Neural-network predictions for materials that may not exist (not first-principles results)

crystal & space group & method & atomization energy per atom [eV per atom] \\
\hline
La$_{2}$PS$_{2}$ & R$\bar{3}$m & ML-r2SCAN+rVV10 & 5.6 \\
N$_{5}$NbNiTi$_{2}$ & R3m & ML-DFT (r2SCAN) & 6.0 \\
Al$_{2}$MoV$_{5}$ & I4/mmm & ML-DFT (r2SCAN) & 4.7 \\
Bi$_{3}$Ta & Fm$\bar{3}$m & ML-DFT (r2SCAN) & 3.3 \\